Machine-learning estimates, not calculations

{"compound": "HfTe₃(001)/Ba₂NF(10-14) stack", "method": "ML-predicted r²SCAN+rVV10", "remark": "this method failed a lab check: work of separation", "interface separation energy [J/m^2]": 0.91}
{"compound": "interface between Zr(0001) and tetragonal zirconia-type HfO₂(101)", "method": "ML-predicted r²SCAN+rVV10", "remark": "this method failed a lab check: a work of adhesion's change between two substrates", "work of interfacial separation per unit area [J/m^2]": 2.13}
{"compound": "NiSi₂(110)/ZrW₂(110) stack", "method": "ML-predicted r²SCAN+rVV10", "interface separation energy [J/m^2]": 4.26}
{"compound": "interface between Ir(111) and TiAl-terminated Ti₃AlN(001)", "method": "ML-predicted r²SCAN+rVV10", "remark": "this method has passed no lab check, and failed one on pairs that react", "work of interfacial separation per unit area [J/m^2]": 5.02}
{"compound": "V₃Si(110)/Nb₂GaC(0001) stack", "method": "ML-predicted r²SCAN+rVV10", "interface separation energy [J/m^2]": 4.61}
{"compound": "Cu(111)/WB(112) stack", "method": "ML-predicted r²SCAN+rVV10", "interface separation energy [J/m^2]": 3.44}
{"compound": "CuAl₂(211)/HfPdSn(110) stack", "method": "ML-predicted r²SCAN+rVV10", "remark": "this method failed a lab check: work of separation", "interface separation energy [J/m^2]": 2.66}
{"compound": "Li(100)/SrAg₅(0001) stack", "method": "ML-predicted r²SCAN+rVV10", "interface separation energy [J/m^2]": 1.66}
{"compound": "Ni₃S₂(10-11)/BaO(100) stack", "method": "ML-predicted r²SCAN+rVV10", "remark": "this method failed a lab check: work of separation", "interface separation energy [J/m^2]": 1.15}
{"compound": "ZrN(100)/Cu(111) stack", "method": "ML-predicted r²SCAN+rVV10", "interface separation energy [J/m^2]": 2.39}
{"compound": "Ta₂Te₃(20-1)/BeO(10-10) stack", "method": "ML-predicted r²SCAN+rVV10", "remark": "this method failed a lab check: work of separation", "interface separation energy [J/m^2]": 0.31}
{"compound": "Pbcn W2C(101) on P-6m2 LiPd(10-11)", "method": "ML-predicted r²SCAN+rVV10", "interface separation energy [J/m^2]": 3.11}
{"compound": "ThN(100)/HfSi(210) stack", "method": "ML-predicted r²SCAN+rVV10", "interface separation energy [J/m^2]": 2.12}
{"compound": "LaRh(010)/CuBr(100) stack", "method": "ML-predicted r²SCAN+rVV10", "remark": "this method failed a lab check: work of separation", "interface separation energy [J/m^2]": 1.7}
{"compound": "interface between Zr(0001) and ZnF₂(110)", "method": "ML-predicted r²SCAN+rVV10", "remark": "this method failed a lab check: a work of adhesion's change between two substrates", "work of interfacial separation per unit area [J/m^2]": 1.8}
{"compound": "VRh₃(110)/body-centered cubic W(100) stack", "method": "ML-predicted r²SCAN+rVV10", "interface separation energy [J/m^2]": 5.83}
{"compound": "CaO(100)/SrZnF₄(001) stack", "method": "ML-predicted r²SCAN+rVV10", "interface separation energy [J/m^2]": 0.93}
{"compound": "TiO(20-1)/cubic CdSe(100) stack", "method": "ML-predicted r²SCAN+rVV10", "remark": "this method failed a lab check: work of separation", "interface separation energy [J/m^2]": 1.47}
{"compound": "NiSb₂(010)/Cu₂HgGeS₄(001) stack", "method": "ML-predicted r²SCAN+rVV10", "remark": "this method failed a lab check: work of separation", "interface separation energy [J/m^2]": 0.62}
{"compound": "CsN₃(110)/Ag₂BaGeS₄(110) stack", "method": "ML-predicted r²SCAN+rVV10", "interface separation energy [J/m^2]": 0.57}
{"compound": "Pm-3n Nb3Ge(111) on Fm-3m Cu(111)", "method": "ML-predicted r²SCAN+rVV10", "interface separation energy [J/m^2]": 3.25}
{"compound": "Ti₂O₃(11-20)/V₂MoO₈(010) stack", "method": "ML-predicted r²SCAN+rVV10", "remark": "this method failed a lab check: work of separation", "interface separation energy [J/m^2]": 2.63}
{"compound": "tetragonal YSi₂(103)/RbO(011) stack", "method": "ML-predicted r²SCAN+rVV10", "remark": "this method failed a lab check: work of separation", "interface separation energy [J/m^2]": 0.37}
{"compound": "Fm-3m TbTe(100) on Fm-3m Pb(100)", "method": "ML-predicted r²SCAN+rVV10", "interface separation energy [J/m^2]": 0.74}